Learned estimates of DFT results for possibly hypothetical materials (not first-principles results):

compound & symmetry & theory & remark & glass limit of κ_lat [W m-1 K-1] \\
\hline
Zr₃Rh₃Zn₂Al & #38 & ML-r2SCAN & probably metallic, and in good metals electrons carry most of the heat & 0.813 \\
W₃MoN₃ & #63 & ML-r2SCAN & probably metallic, and in good metals electrons carry most of the heat & 1.52 \\